Sr2Pt3O8 (space group R-3m), N incorporated on the O sublattice
functional: ML-HSE06
remark: further charges may be stable
(0/−1) CTL above the VBM: 1.44 eV

Mg3Al2Si3O12 (space group P1), Ni incorporated on the Mg sublattice
functional: ML-r2SCAN with HSE06 band edges
remark: further charges may be stable
(0/−1) CTL above the VBM: 5.43 eV

Pb2Cl3F (space group C2/m), Pb on F's site
functional: ML-HSE06
remark: further charges may be stable
(0/−1) CTL above the VBM: 3.07 eV

ScSe2 (space group Fddd), Sc vacancy
functional: ML-HSE06
remark: further charges may be stable
(0/−1) CTL above the VBM: 0.26 eV

ordered Ga0.5Al0.5As (space group R3m), P incorporated on the Ga sublattice
functional: ML-r2SCAN with HSE06 band edges
remark: further charges may be stable
(0/−1) CTL above the VBM: 1.80 eV

magnesium metagermanate (space group R-3), Ga incorporated on the Ge sublattice
functional: ML-HSE06
remark: further charges may be stable
(0/−1) CTL above the VBM: 1.02 eV

barium disilicate (space group Pnma), K incorporated on the Ba sublattice
functional: ML-HSE06
remark: further charges may be stable
(0/−1) CTL above the VBM: 0.83 eV

LiCu7In8S16 (space group I-4), Li-on-In antisite defect
functional: ML-r2SCAN with HSE06 band edges
remark: further charges may be stable
(0/−1) CTL above the VBM: 0.08 eV

Al2Te5 (space group C2/m), As incorporated on the Te sublattice
functional: ML-r2SCAN+rVV10 with HSE06 band edges
remark: further charges may be stable
(0/−1) CTL above the VBM: 0.28 eV

Tl2Cu2TiS4 (space group P42/mcm), Cu vacancy
functional: ML-HSE06
remark: further charges may be stable
(0/−1) CTL above the VBM: 0.01 eV

Ag4CdSi2S7 (space group Cc), Li on Cd's site
functional: ML-r2SCAN with HSE06 band edges
remark: further charges may be stable
(0/−1) CTL above the VBM: 0.18 eV

La2Ti3O8S2 (space group Pnnm), interstitial H atom
functional: ML-r2SCAN with HSE06 band edges
remark: further charges may be stable
(0/−1) CTL above the VBM: 2.02 eV

silver aluminum oxide (space group R-3m), Be incorporated on the Al sublattice
functional: ML-r2SCAN with HSE06 band edges
remark: further charges may be stable
(0/−1) CTL above the VBM: 0.43 eV

Cu6NbVTe8 (space group P-42m), Ni incorporated on the Cu sublattice
functional: ML-r2SCAN+rVV10 with HSE06 band edges
remark: further charges may be stable
(0/−1) CTL above the VBM: 0.83 eV

germanium diselenide (space group Fdd2), Ga incorporated on the Ge sublattice
functional: ML-HSE06
remark: further charges may be stable
(0/−1) CTL above the VBM: 0.56 eV

Er2SiO5 (space group C2/c), B on O's site
functional: ML-DD-RSH-CAM
remark: further charges may be stable; 4f levels left out
(0/−1) CTL above the VBM: 5.44 eV

GaB3N4 (space group Pmn21), Al incorporated on the B sublattice
functional: ML-r2SCAN with HSE06 band edges
remark: further charges may be stable
(0/−1) CTL above the VBM: 5.47 eV

digallium pentatelluride (space group I4/m), N incorporated on the Te sublattice
functional: ML-HSE06
remark: further charges may be stable
(0/−1) CTL above the VBM: 0.04 eV

double perovskite Sr2CaMoO6, Li incorporated on the Sr sublattice
functional: ML-DD-RSH-CAM
remark: further charges may be stable
(0/−1) CTL above the VBM: 2.29 eV

NaBa3MoO6 (space group C2/c), Mo-on-Ba antisite defect
functional: ML-HSE06
remark: further charges may be stable
(0/−1) CTL above the VBM: 1.85 eV

RbAsSe2 (space group Pbca), C incorporated on the Se sublattice
functional: ML-HSE06
remark: further charges may be stable
(0/−1) CTL above the VBM: 1.19 eV

Na3SbO3 (space group I-43m), N incorporated on the O sublattice
functional: ML-r2SCAN with HSE06 band edges
remark: further charges may be stable
(0/−1) CTL above the VBM: 2.03 eV

barium hexaselenohypodiphosphate (space group P21/c), N incorporated on the Se sublattice
functional: ML-HSE06
remark: further charges may be stable
(0/−1) CTL above the VBM: 0.86 eV

Ba2MgC6O6N6 (space group R-3), Li on Mg's site
functional: ML-DD-RSH-CAM
remark: further charges may be stable
(0/−1) CTL above the VBM: 1.68 eV